None of the values below was calculated or measured; each is a machine-learned estimate of what the named method would yield. Some random noise has been added.

Q: What is the ML-HSE06 hybrid DFT binding energy of the complex (isolated defects minus complex) for neutral defects for the Ag interstitial neighboring a Br substitutional (Ag<sub>i</sub>–Br<sub>Ge</sub>) in Ge? A: 1.8 eV.
For the vacancy-dopant cluster AlSeV in α-germanium (remark: all defects neutral), we find the ML-HSE06 hybrid DFT total binding energy to be 3.0 eV.
If ML-HSE06 hybrid DFT is used for a vacancy whose nearest neighbours include three N and one Bi in silicon-I (remark: all defects neutral), the resulting total cluster binding energy is about 9.7 eV.
For reference, the ML-HSE06 hybrid DFT binding energy E_b (positive means attraction) for neutral pair from neutral constituents for a Ca atom occupying a Si lattice site paired with a Ru atom occupying a Si lattice site in zincblende SiGe (ordered alloy) is about 0.8 eV.
The table lists the ML-HSE06 hybrid DFT binding energy (positive if they attract) (between neutral defects) for $\mathrm{Au_{i}}$-$\mathrm{Pt_{i}}$ in Si as about 0.98 eV.
Here the attachment energy (one extra neutral interstitial joining a neutral cluster, positive if bound) for a vacant site bordered by three Zn in substitutional positions in diamond cubic silicon with a single Ta interstitial attached is given by ML-HSE06 hybrid DFT as 2.42 eV.
Q: What is the ML-HSE06 hybrid DFT capture energy (drop in energy on adding one neutral interstitial to the neutral cluster) for a single C4V defect in silicon-I with an interstitial Co atom attached? A: 1.40 eV.
Estimated complex binding energy (neutral defects, > 0 is attractive) for a complex of an interstitial C atom and Li substituting for Ge in zincblende Si$_{0.5}$Ge$_{0.5}$ (an ordered alloy) (ML-HSE06 hybrid DFT): 3.7 eV.
